Estimated by a model fitted to DFT

TaMoN(001) [P4/nmm] on top of CrSb(10-10) [P63/mmc]
functional: estimated r²SCAN+rVV10
work of separation: 0.9 J/m²

LiPb(01-12) [R-3m] on top of WN(10-10) [P-6m2]
functional: estimated r²SCAN+rVV10
work of separation: 1.1 J/m²

P4/mmm MnPt(101) on P6/mmm CoSn(20-21)
functional: estimated r²SCAN+rVV10
work of separation: 2.9 J/m²

C2/m TaTe2(20-1) on P-3m1 TiTe2(0001)
functional: estimated r²SCAN+rVV10
work of separation: 0.4 J/m²

TaMoN(001) [P4/nmm] on top of TcP3(100) [Pnma]
functional: estimated r²SCAN+rVV10
remark: this method failed a lab check: work of separation
work of separation: 1.7 J/m²

R-3m Ti8C5(0001) on P63/mmc Nb4AlC3(0001)
functional: estimated r²SCAN+rVV10
work of separation: 5.5 J/m²

NaF(100) [Fm-3m] on top of RbN3(101) [I4/mcm]
functional: estimated r²SCAN+rVV10
work of separation: 0.2 J/m²

Fe2B(001) [I4/mcm] on top of BaMoO4(101) [I41/a]
functional: estimated r²SCAN+rVV10
remark: this method failed a lab check: work of separation
work of separation: 0.5 J/m²

Na(110) [Im-3m] on top of V3Sb(100) [Pm-3n]
functional: estimated r²SCAN+rVV10
work of separation: 1.2 J/m²

Zr5Si3(10-11) [P63/mcm] on top of NbP(101) [I41md]
functional: estimated r²SCAN+rVV10
work of separation: 3.6 J/m²

P-6m2 LiPd(10-10) on I4/mmm Pt2Si(100)
functional: estimated r²SCAN+rVV10
work of separation: 3.1 J/m²

Ti(10-10) [P63/mmc] on top of CaMoO4(101) [I41/a]
functional: estimated r²SCAN+rVV10
remark: this method failed a lab check: work of separation
work of separation: 2.5 J/m²

orthorhombic perovskite-structured YAlO3(010)–Mg(0001) interface
functional: estimated r²SCAN+rVV10
remark: this method failed a lab check: a work of adhesion's change between two substrates
work of separation: 2 J/m²

In(101) [I4/mmm] on top of La2O2Se(0001) [P-3m1]
functional: estimated r²SCAN+rVV10
remark: this method failed a lab check: work of separation
work of separation: 0.6 J/m²

NaTlO2(10-14) [R-3m] on top of PtS(101) [P42/mmc]
functional: estimated r²SCAN+rVV10
work of separation: 1.1 J/m²

Pd7Se4(010) [P21212] on top of Mg(10-10) [P63/mmc]
functional: estimated r²SCAN+rVV10
work of separation: 2.8 J/m²

RuAl(100) [Pm-3m] on top of LaRh2(110) [Fd-3m]
functional: estimated r²SCAN+rVV10
work of separation: 4.3 J/m²

NiMnSb(111) [F-43m] on top of BaF2(111) [Fm-3m]
functional: estimated r²SCAN+rVV10
remark: this method failed a lab check: work of separation
work of separation: 1.3 J/m²

Ta2C(0001) [P-3m1] on top of Cu2CdSiTe4(103) [I-42m]
functional: estimated r²SCAN+rVV10
remark: this method failed a lab check: work of separation
work of separation: 2.6 J/m²

P21/c ZrO2(111) on Ima2 Sr2In2O5(100)
functional: estimated r²SCAN+rVV10
work of separation: 1.4 J/m²

Fm-3m Cu(100) on F-43m CuBr(100)
functional: estimated r²SCAN+rVV10
remark: this method failed a lab check: work of separation
work of separation: 1.3 J/m²

Ag2F(10-10) [P-3m1] on top of Ni2Si(001) [Pnma]
functional: estimated r²SCAN+rVV10
work of separation: 2.2 J/m²

Ru2B3(10-10) [P63/mmc] on top of LaGa2(10-11) [P6/mmm]
functional: estimated r²SCAN+rVV10
work of separation: 3 J/m²

TaC(100) [Fm-3m] on top of TiB(210) [Pnma]
functional: estimated r²SCAN+rVV10
work of separation: 3.9 J/m²

IrO2(100) [P42/mnm] on top of CaZrO3(100) [Pnma]
functional: estimated r²SCAN+rVV10
remark: this method failed a lab check: work of separation
work of separation: 2.4 J/m²

P213 ZrOS(110) on F-43m ZnSe(110)
functional: estimated r²SCAN+rVV10
work of separation: 1.1 J/m²

TaN(11-20) [P-6m2] on top of ZnV2O6(10-1) [C2/m]
functional: estimated r²SCAN+rVV10
remark: this method failed a lab check: work of separation
work of separation: 2.5 J/m²

Ti3O(0001) [P-31c] on top of PdCu3(100) [Pm-3m]
functional: estimated r²SCAN+rVV10
work of separation: 4.8 J/m²

TiRu(111) [Pm-3m] on top of HoTl(110) [Pm-3m]
functional: estimated r²SCAN+rVV10
work of separation: 3.5 J/m²

NdAlO3(10-11) [R-3c] on top of BaI2(001) [Pnma]
functional: estimated r²SCAN+rVV10
work of separation: 0.8 J/m²

V(110) [Im-3m] on top of WN(10-10) [P-6m2]
functional: estimated r²SCAN+rVV10
work of separation: 5 J/m²

Ta3B2(111) [P4/mbm] on top of Tb(10-11) [P63/mmc]
functional: estimated r²SCAN+rVV10
work of separation: 3.7 J/m²